Values estimated by a neural network (not calculations).

Ca(111) in contact with NaTaO$_3$(010) (orthorhombic perovskite type) was studied in ML-r2SCAN+rVV10 (remark: this method failed a lab check), where its work of interfacial separation per unit area equals 1.17 J/m2.

Ta(110) in contact with LaAlO$_3$(10$\bar{1}$0) (rhombohedral perovskite type) was studied in ML-r2SCAN+rVV10 (remark: this method failed a lab check), where its work of interfacial separation per unit area equals 1.84 J/m2.

Bi(0001) on C-ended W2C(110) (ζ-Fe2N structure) was studied in ML-r2SCAN+rVV10 (remark: this method failed a lab check), where its work of interfacial separation per unit area equals 1.02 J/m2.

Within ML-r2SCAN+rVV10, CuZn(110) in contact with PtSi(011) (MnP type) (remark: this method failed a lab check) is found to have a work of interfacial separation per unit area of 2.43 J/m2.

Within ML-r2SCAN+rVV10, Ni(001) in contact with Mo$_5$Si$_3$(101) (W5Si3 type) (remark: this method failed a lab check) is found to have a work of interfacial separation per unit area of 4.63 J/m2.

AgMg(110) in contact with LiNbO$_3$(11$\bar{2}$0) (lithium niobate type) was studied in ML-r2SCAN+rVV10 (remark: this method failed a lab check), where its work of interfacial separation per unit area equals 1.07 J/m2.

Within ML-r2SCAN+rVV10, Mo(110) in contact with Si-terminated Mo$_5$Si$_3$(110) (W5Si3 type) (remark: this method failed a lab check) is found to have a work of interfacial separation per unit area of 4.37 J/m2.

Within ML-r2SCAN+rVV10, Bi(0001) in contact with Si-terminated Mo$_5$Si$_3$(110) (W5Si3 type) (remark: this method failed a lab check) is found to have a work of interfacial separation per unit area of 0.90 J/m2.

Ir(111) in contact with Ta$_2$O$_5$(100) (B-type pentoxide type) was studied in ML-r2SCAN+rVV10 (remark: this method failed a lab check), where its work of interfacial separation per unit area equals 1.14 J/m2.

Within ML-r2SCAN+rVV10, Mg(0001) in contact with BaO-terminated BaZrO$_3$(001) (cubic perovskite type) (remark: this method failed a lab check) is found to have a work of interfacial separation per unit area of 0.61 J/m2.

Within ML-r2SCAN+rVV10, CuPd(110) in contact with SiO$_2$(111) (α-cristobalite structure) (remark: this method failed a lab check) is found to have a work of interfacial separation per unit area of 0.76 J/m2.

Within ML-r2SCAN+rVV10, Ir(001) in contact with KCl(001) (rock salt type) (remark: this method failed a lab check) is found to have a work of interfacial separation per unit area of 0.54 J/m2.

Within ML-r2SCAN+rVV10, Ta(110) in contact with Mo$_2$N(001) (anti-anatase type) (remark: this method failed a lab check) is found to have a work of interfacial separation per unit area of 4.51 J/m2.

Pb(111) in contact with BeAl$_2$O$_4$(100) (olivine type) was studied in ML-r2SCAN+rVV10 (remark: this method failed a lab check), where its work of interfacial separation per unit area equals 0.90 J/m2.

Within ML-r2SCAN+rVV10, Re(0001) in contact with NiGe(210) (MnP type) (remark: this method failed a lab check) is found to have a work of interfacial separation per unit area of 3.34 J/m2.

Ag(001) on Si2N2O(110) (sinoite structure) was studied in ML-r2SCAN+rVV10 (remark: this method failed a lab check), where its work of interfacial separation per unit area equals 1.22 J/m2.

W(110) in contact with ScPO$_4$(100) (zircon type) was studied in ML-r2SCAN+rVV10 (remark: this method failed a lab check), where its work of interfacial separation per unit area equals 1.02 J/m2.

Y(0001) in contact with HfC(110) (rock salt type) was studied in ML-r2SCAN+rVV10 (remark: this method failed a lab check), where its work of interfacial separation per unit area equals 4.27 J/m2.

Within ML-r2SCAN+rVV10, Au(111) in contact with SnO(001) (litharge type) (remark: this method failed a lab check) is found to have a work of interfacial separation per unit area of 1.11 J/m2.

Ta(110) in contact with Sc$_2$Si$_2$O$_7$(110) (thortveitite type) was studied in ML-r2SCAN+rVV10 (remark: this method failed a lab check), where its work of interfacial separation per unit area equals 1.62 J/m2.

Mo(110) on MoB2(01−12) (rhombohedral MoB2 structure) was studied in ML-r2SCAN+rVV10 (remark: this method failed a lab check), where its work of interfacial separation per unit area equals 4.48 J/m2.

Ni(111) in contact with B-terminated Ta$_2$B(001) (CuAl2 type) was studied in ML-r2SCAN+rVV10 (remark: this method failed a lab check), where its work of interfacial separation per unit area equals 4.91 J/m2.

Cu(001) on LiTaO3(10−10) (lithium niobate structure) was studied in ML-r2SCAN+rVV10 (remark: this method failed a lab check), where its work of interfacial separation per unit area equals 0.98 J/m2.

Within ML-r2SCAN+rVV10, Ag(001) in contact with LiGaO$_2$(010) (β-NaFeO2 type) (remark: this method failed a lab check) is found to have a work of interfacial separation per unit area of 0.93 J/m2.

CuPd(110) in contact with Si$_3$N$_4$(0001) (β-silicon nitride structure) was studied in ML-r2SCAN+rVV10 (remark: this method failed a lab check), where its work of interfacial separation per unit area equals 2.05 J/m2.

Hf(0001) on MoN(10−10) (δ-MoN structure) was studied in ML-r2SCAN+rVV10 (remark: this method failed a lab check), where its work of interfacial separation per unit area equals 4.52 J/m2.

Within ML-r2SCAN+rVV10, Bi(0001) in contact with VC(001) (rock salt type) (remark: this method failed a lab check) is found to have a work of interfacial separation per unit area of 0.63 J/m2.

Within ML-r2SCAN+rVV10, Ta(110) on Ta2Si(112) (CuAl2 structure) (remark: this method failed a lab check) is found to have a work of interfacial separation per unit area of 4.55 J/m2.

Sn(100) in contact with YAlO$_3$(100) (orthorhombic perovskite type) was studied in ML-r2SCAN+rVV10 (remark: this method failed a lab check), where its work of interfacial separation per unit area equals 0.74 J/m2.

Ba(110) in contact with SrMoO$_3$(110) (cubic perovskite type) was studied in ML-r2SCAN+rVV10 (remark: this method failed a lab check), where its work of interfacial separation per unit area equals 1.80 J/m2.

Ce(001) in contact with SiO$_2$(0001) (quartz structure) was studied in ML-r2SCAN+rVV10 (remark: this method failed a lab check), where its work of interfacial separation per unit area equals 0.31 J/m2.

Within ML-r2SCAN+rVV10, Cd(0001) in contact with Ti-terminated TiB$_2$(0001) (aluminium diboride type) (remark: this method failed a lab check) is found to have a work of interfacial separation per unit area of 3.02 J/m2.